ML-r²SCAN predicts that Al16Mo3PtRh4 (P2_1/m, monoclinic) has a shear modulus of 93 GPa.

ML-r²SCAN predicts that Be-doped Al at 800 K has a free energy of segregation to grain boundaries of -0.37 eV.

ML-r2SCAN on a learned potential's paths gives Cu(i) diffusion in fcc Cu (path: the easiest) a migration barrier of 0.07 eV.

ML-r2SCAN+rVV10 gives a-Al22.2Ca22.2O55.6 (remark: a learned potential made the glass) a density of 2.94 g/cm³.